Surrogate-model predictions

Ge migration by the interstitial mechanism in LaAlO3 (space group R-3c) (rhombohedral, charge +2) was studied in ML-predicted HSE06, where its energy barrier for diffusion (excluding formation) equals 1.52 eV.

The Ge_B-V_B pair [+2] in BAs (zinc-blende) was studied in ML-predicted r2SCAN, where its activation energy for migration equals 4.31 eV.

Within ML-r2SCAN, the +1 state of B in interstitial configuration in GeO2 (space group P3121) (α-quartz) is found to have an energy barrier for diffusion (excluding formation) of 1.76 eV.

Within ML-predicted HSE06, interstitial Hf diffusion in SiC (space group F-43m) (3C, charge +1) is found to have a migration energy of 1.88 eV.

Within ML-estimated HSE06, Ni_int^+3 in Cu2O (cuprite) is found to have an activation energy for migration of 0.72 eV.

Within ML-HSE06, interstitial Mo in the +2 charge state in In2O3 (bixbyite) is found to have an activation energy for migration of 1.67 eV.

Within ML-predicted HSE06, interstitial palladium diffusion in ZnS (space group F-43m) (zinc-blende, charge +1) is found to have a migration barrier of 0.32 eV.

Al in interstitial configuration carrying total charge -1 in HfSiO4 (space group I41/amd) (zircon-type) was studied in ML-estimated HSE06, where its migration barrier equals 1.12 eV.

N on the O site paired with a O vacancy in the -1 charge state in LiTaO3 (space group R3c) (rhombohedral) was studied in surrogate r2SCAN, where its diffusion barrier equals 3.37 eV.

Within ML-predicted HSE06, vacancy-mediated As_O (V_O partner) [+3] in Al2O3 (corundum) is found to have a migration barrier of 2.62 eV.

Te migration by the interstitial mechanism in GaN (space group P63mc) (wurtzite, charge +4) was studied in ML-predicted r2SCAN, where its migration barrier equals 1.74 eV.

Within ML-predicted HSE06, Pd migration by the interstitial mechanism in HfO2 (space group Pca21) (polar orthorhombic, charge 0) is found to have a kinetic barrier to long-range diffusion of 1.15 eV.

Within ML-predicted r2SCAN, vacancy-mediated Mn diffusion in Ge (space group Fd-3m) (diamond-cubic, on Ge's site, paired with a vacancy of Ge, charge -1) is found to have an activation energy for migration of 0.97 eV.

Mo(i) [+1] in Ga2O3 (space group C2/m) (β-phase) was studied in estimated r2SCAN, where its migration barrier equals 0.66 eV.

Vacancy-assisted W on C sites (with V_C) in the 0 charge state in diamond was studied in ML-estimated r2SCAN, where its migration enthalpy equals 8.36 eV.

Within surrogate r2SCAN, vacancy-mediated S diffusion in AlN (space group P63mc) (wurtzite, on N's site, paired with a vacancy of N, charge -2) is found to have a hopping barrier for long-range diffusion of 5.05 eV.

Within surrogate HSE06, He interstitial [+2] in InP (space group F-43m) (zinc-blende) is found to have a migration barrier of 1.14 eV.

Within ML-HSE06, Br on interstitial sites with charge +3 in TiO2 (space group I41/amd) (anatase) is found to have an activation energy for migration of 1.5 eV.

B on interstitial sites with charge 0 in SiGe (space group F-43m) (ordered zinc-blende) was studied in ML-predicted HSE06, where its migration barrier equals 0.81 eV.

Vacancy-mediated Cl_O (V_O partner) carrying total charge -1 in MgO (space group Fm-3m) (rock-salt) was studied in ML-predicted r2SCAN, where its activation energy for migration equals 5.03 eV.

Within ML-r2SCAN, In migration by the vacancy mechanism in Si (space group Fd-3m) (diamond-cubic, on Si's site, paired with a vacancy of Si, charge -2) is found to have a migration barrier of 2.01 eV.

Si migration by the interstitial mechanism in MoS2 (space group P63/mmc) (bulk 2H, charge -2) was studied in surrogate r2SCAN, where its energy barrier for diffusion (excluding formation) equals 1.11 eV.

Within surrogate r2SCAN, La migration by the vacancy mechanism in TiC (space group Fm-3m) (rock-salt, on C's site, paired with a vacancy of C) is found to have a migration barrier of 4.78 eV.

Phosphorus migration by the interstitial mechanism in CdTe (space group F-43m) (zinc-blende, charge +1) was studied in ML-estimated r2SCAN, where its migration enthalpy equals 0.62 eV.